Predictions of a model fitted to DFT for real and hypothetical materials (not simulated directly)

[ML-DFT (r2SCAN)] RuO2 on 3C-SiC(001): interface energy = -3.23 J/m²
[ML-r2SCAN+rVV10 with HSE06 band edges] Pt₂B (0001)/CaGa₄O₇ (201̄) interface (remark: this method failed a lab check): electron barrier = 1.68 eV